Rough figures, taken from calculations and perturbed at random

Q: What does approximate HSE06 hybrid DFT give for gallium hopping between interstitial positions in diamond-cubic Ge (space group Fd3̄m, no. 227) (1+ charge state)?
A: The 3D migration barrier is 1.71 eV.

Task: estimate the approximate HSE06 hybrid DFT result for Al on Zr's site next to a vacancy of O in monoclinic ZrO2 (space group P21/c).
Answer: complex binding energy for (Al_Zr–Vac_O) (q = +1) formed from Al_Zr (q = -1) + Vac_O (q = +2) (positive if bound) 1.03 eV

Q: What does approximate HSE06 hybrid DFT give for Vac_Be in wurtzite BeO?
A: The (2-/-) double acceptor level below the conduction band is 7.06 eV.

Task: estimate the approximate HSE06 hybrid DFT result for Ga on Si's site next to Ti on Si's site in 4H-SiC (space group P63mc).
Answer: complex binding energy for (Ga_Si–Ti_Si) (q = -1) formed from Ga_Si (q = -1) + Ti_Si (q = 0) (positive if bound) -0.21 eV

Task: estimate the approximate HSE06 hybrid DFT result for a nearest-neighbor Zr_Y–Si_Y pair in cubic Y₂O₃.
Answer: complex binding energy for neutral defects (positive if bound) 1.67 eV

Task: estimate the approximate HSE06 hybrid DFT result for Al_Hf in HfZrO₄ (space group Pc, no. 7) (ordered alloy phase) (remark: the host may rearrange around Al_Hf(+1)).
Answer: (0/+) donor level below the conduction band 4.43 eV

Q: What does approximate HSE06 hybrid DFT give for a nearest-neighbor Cuᵢ–Ca_Al pair in alpha-Al₂O₃ (space group R3̄c, no. 167)?
A: The (+/2+) double donor level below the conduction band is 6.64 eV.

Q: What does approximate HSE06 hybrid DFT give for a nearest-neighbor Sn_Hf–F_O pair in monoclinic HfO₂ (space group P2₁/c, no. 14)?
A: The complex binding energy for (F_O–Sn_Hf) (q = +1) formed from F_O (q = +1) + Sn_Hf (q = 0) (positive if bound) is -0.19 eV.